Neural-network predictions for materials that may not exist (not simulated directly):

* RbTa(PO4)2 [P-3]: ML-PBE0 estimated E_g 6.15 eV
* Mg4SnTi3O12 [I4mm]: ML-GW (G0W0 from r²SCAN) estimated E_g 4.70 eV
* BaMnSe2 [C2/c]: ML-DFT-HSE06 estimated E_g 2.79 eV
* Sb2O3Br3 [Amm2]: ML-DFT-HSE06 estimated E_g 0.13 eV
* Cu2SnO4 [I-4]: ML-DFT-HSE06 estimated E_g 2.65 eV
* MgHg3Te4 [P-43m]: ML-DFT-HSE06 estimated E_g 0.73 eV
* CaScAgSnAu4 [R-3m]: ML-DFT-HSE06 estimated E_g 0.00 eV
* CaAu2GeS4 [P-1]: ML-DFT-HSE06 estimated E_g 2.17 eV
* Zn2Cd2Se3O [C2]: ML-DD-RSH-CAM with spin-orbit coupling estimated E_g 1.92 eV
* Ga36TeSe35 [P3m1]: ML-HSE06+D3 estimated E_g 1.66 eV
* Zn2Se [Pa-3]: ML-DFT-HSE06 estimated E_g 0.13 eV
* Sr2ZnP2 [I4/mmm]: ML-DFT-HSE06 estimated E_g 1.17 eV
* Sc3Bi4BrO10 [P-1]: ML-DD-r²SCANH with spin-orbit coupling estimated E_g 3.98 eV
* CoMnFeO6 [P42nm]: ML-DFT-HSE06 estimated E_g 1.34 eV
* Sc11W5O32 [P2]: ML-DFT-HSE06 estimated E_g 0.75 eV
* SmSiSe3 [P21/c]: ML-DD-r²SCANH with spin-orbit coupling (remark: 4f levels left out) estimated E_g 2.99 eV